Surrogate-model predictions

Formula; System; Method; Remark; Result
diamond (C); complex of a H interstitial and substitutional Ru; estimated HSE06 hybrid DFT; shallow levels aren't counted; E(+1/0) - E_VBM 3.72 eV
monoclinic Ga2O3; complex of an O interstitial and Mo substituting for Ga; ML-estimated HSE06 hybrid DFT; -; association energy (positive if bound) for Mo(Ga)^+1 + O(i)^0 ⇌ (Mo(Ga)–O(i))^+1 0.98 eV